Rough figures, taken from calculations and perturbed at random

[approximate HSE06] polar orthorhombic HfO2, La replacing a Hf atom next to Zr on the Hf site (remark: the host may rearrange around La_Hf–Zr_Hf(+2); the host may rearrange around La_Hf(+2)): binding energy (positive if they attract) (La_Hf(+2) + Zr_Hf(0) → La_Hf–Zr_Hf(+2)) = 0.07 eV